Formula  Space group  Functional  Remark  Highest phonon wavenumber at q = 0 (without LO–TO splitting) [cm-1]
SrInAlS4  Cmcm  ML-r²SCANh  without LO-TO splitting  494
Sr2Fe3RhAu2  Pm-3n  ML-r²SCAN  without LO-TO splitting  236
CsNO2  Cm  ML-r²SCAN  without LO-TO splitting  1388
BiInSe3  Ama2  ML-r²SCAN+rVV10  without LO-TO splitting  207
Mg3Al2P4  Pnnm  ML-r²SCAN  without LO-TO splitting  453
RhCO3  R-3c  ML-r²SCAN  without LO-TO splitting  1415
Re2SiPb2O9F4  P-1  ML-r²SCAN+rVV10  without LO-TO splitting  1044
La6YGa8BiO24  P-1  ML-r²SCAN  without LO-TO splitting  706